Surrogate-model predictions

compound, symmetry, system, method, migration barrier [eV]
silicon carbide, "F-43m, cubic", "Fe_{i} migration, 3C, 1+ charge state", ML-predicted HSE06 hybrid DFT, 2.61
ZrO2, P42/nmc, "Ta migration by the interstitial mechanism, tetragonal, charge +5", ML-estimated r2SCAN meta-GGA, 2.43
SnO, P4/nmm, "Sc migration by the interstitial mechanism, tetragonal, charge +3", ML-predicted r2SCAN meta-GGA, 0.92
CdTe, F-43m, "S migration by the vacancy mechanism, zinc-blende, on Te's site, paired with a vacancy of Te, charge -2", ML-predicted HSE06 hybrid DFT, 1.88
beryllia, "P6_3mc, hexagonal", "Ga_{i} migration, wurtzite, 3+ charge state", ML-predicted HSE06 hybrid DFT, 1.66